These calculated values have been blurred a little, so none is exact

According to approximate DFT-HSE06, vacancy-assisted diffusion of substitutional N on O sites in monoclinic HfO2 (q=+1) has a migration barrier along [1 -1 0] of 2.14 eV.
According to approximate DFT-r2SCAN, B migration by the vacancy mechanism in SiC [P63mc] (4H, on Si's site, paired with a vacancy of Si, charge 0, unpaired electrons: 1) has an Em in the (0 0 1) plane of 6.02 eV.
According to approximate DFT-r2SCAN, Mo_i migration in wurtzite ZnO (q=+4, unpaired electrons: 2) (remark: In r2SCAN a form with the displaced host atom further from the guest, or the host further rearranged, lies up to 0.8 eV below the lowest compact form) has an Em in the (0 0 1) plane of 1.24 eV.
At the approximate DFT-r2SCAN level, K_i migration in fluorite-type CaF2 (q=+1) shows a barrier to long-range migration in three dimensions of 2.26 eV.
According to approximate DFT-HSE06, Sn_i migration in zinc-blende GaP (q=0) has a barrier to long-range migration in three dimensions of 1.09 eV.
According to approximate DFT-r2SCAN, P_i migration in zircon-type ZrSiO4 (q=+5) (remark: r2SCAN's barrier changed by -0.30 eV from the smaller supercell to the larger, so it may not be converged in the cell's size; In r2SCAN a form with the displaced host atom further from the guest, or the host further rearranged, lies up to 0.6 eV below the lowest compact form) has a migration barrier along [0 0 1] of 1.73 eV.
At the approximate DFT-r2SCAN level, F_i migration in zinc-blende AlAs (q=-1) shows a barrier to long-range migration in three dimensions of 1.91 eV.
At the approximate DFT-r2SCAN level, vacancy-assisted diffusion of substitutional F on O sites in θ-Al2O3 (q=+3) (remark: The guest and the vacancy have formal charges of one sign, so they may repel, and be kept together only by the definition) shows a migration barrier along [0 1 0] of 2.21 eV.
At the approximate DFT-r2SCAN level, vacancy-assisted diffusion of substitutional C on O sites in garnet Y3Al5O12 (q=0) shows a barrier to long-range migration in three dimensions of 2.55 eV.
At the approximate DFT-r2SCAN level, F_i migration in rutile GeO2 (q=-1) shows a migration barrier along [0 0 1] of 0.28 eV.
At the approximate DFT-r2SCAN level, Ru_i migration in orthorhombic Si2N2O (q=+1, unpaired electrons: 3) shows a migration barrier along [0 0 1] of 0.7 eV.
According to approximate DFT-HSE06, Sn_i migration in hexagonal La2O3 (q=0) has an Em in the (0 0 1) plane of 0.81 eV.